# Approximate values from a learned model for known or invented materials (not simulated directly)

| compound | space group | system | functional | remark | result |
|---|---|---|---|---|---|
| amorphous 40.3ZrO2-34SiO2-12.6Y2O3-13.2La2O3 (mol%) | - | - | ML-r2SCAN+rVV10 | a learned potential made the glass | formation energy -3.56 eV/atom |
| amorphous 78SrO-22B2O3 (mol%) | - | - | ML-r2SCAN+rVV10 | a learned potential made the glass | formation energy -3.03 eV/atom |
| amorphous 30.9Bi2O3-52.9TiO2-16.2Nb2O5 (mol%) | - | - | ML-r2SCAN+rVV10 | a learned potential made the glass | formation energy -2.50 eV/atom |
| tetragonal ordered SrSn0.5Ge0.5P2 | I-4 | Ge on the Sn site, at the defect's most favorable μ limit | ML-r2SCAN with HSE06 band edges | further charges may be stable | formation energy with Fermi level in mid gap 0.05 eV |
| orthorhombic SrCu2Al5(101) slab | Immm | - | ML-DFT-r2SCAN | - | work function 3.23 eV |
| Ni3Ga2Al2 | I4/mmm | - | ML-DFT-r2SCAN | - | estimated band gap 0.00 eV |
| Cu(100)/Sb2S3(100) | - | - | ML-r2SCAN+rVV10 | this method failed a lab check | work of separation 1.19 J/m² |
| amorphous In41Te34Se25 | - | - | ML-r2SCAN with HSE06's shift | a learned potential made the glass; this method failed a lab check | estimated Tauc gap 0.97 eV |
| orthorhombic CsB3O5 | P212121 | - | ML-DFT-r2SCAN | - | static dielectric constant 5.45 |
| ZrTeS4 | Pmn21 | - | ML-r2SCAN+rVV10 | - | electron effective mass 0.62 m_e |
| tetragonal MoO2(101) deposited on Lu2Si2O7(110) | - | - | ML-r2SCAN+rVV10 with HSE06 band edges | this method failed a lab check | electron barrier 2.43 eV |
| LaInO3/Ba0.5Sr0.5TiO3 interface (substrate: LaScO3(001)) | - | - | an ML model of a dielectric-dependent hybrid + SOC | this method failed a lab check | electron barrier from the first layer into the second -1.54 eV |
| triclinic C16H17NO4S2(1-10) slab | P-1 | from the bulk band edges | ML-r2SCAN+rVV10 | - | ionization potential 5.44 eV |
| Ni2B deposited on AlGaN2(000-1) | - | - | ML-DFT-r2SCAN | - | interface energy 2.29 J/m² |
| Ge | Fd-3m | interstitial Cu | ML-DD-RSH-CAM | further charges may be stable | transition level above valence band (+1/0) 1.03 eV |
| hexagonal Ag | P63/mmc | isolated Ga solute atom | ML-DFT-r2SCAN | - | heat of solution from its element -0.06 eV |
| orthorhombic BaNi3Ge2 | Cmcm | - | ML-DFT-r2SCAN | - | plasma frequency 2.92 eV |
| Ca0.5Pb0.5Zr0.5Sn0.5O3/PbSn0.75Ti0.25O3 interface (substrate: NdScO3(001)) | - | - | an ML model of a dielectric-dependent hybrid + SOC | this method failed a lab check | electron barrier from the first layer into the second -1.32 eV |
| GdTaO4 | P21/c | - | ML-DFT-HSE06 | - | formation energy -3.32 eV/atom |
| a-Al2O3/Ge7Sn insulator-semiconductor interface | - | - | ML-r2SCAN with hybrid band edges | a learned potential made the glass; this method failed a lab check | electron barrier 3.14 eV |
| monoclinic BaY11Ag | C2/m | - | ML-DFT-r2SCAN | - | shear modulus 19.9 GPa |
| β-Al1.25In0.25Ga0.5O3/β-(Al0.75Ga0.25)2O3 interface (substrate: β-Ga2O3(−201)) | - | - | an ML model of a dielectric-dependent hybrid + SOC | this method failed a lab check | hole barrier from the first layer into the second 0.26 eV |
| amorphous Co67Ta22Hf11 | - | - | ML-DFT-r2SCAN | a learned potential made the glass | formation energy -0.01 eV/atom |
| orthorhombic ScTiTaO6 | Pna21 | - | ML-DFT-r2SCAN | - | static dielectric constant 44.8 |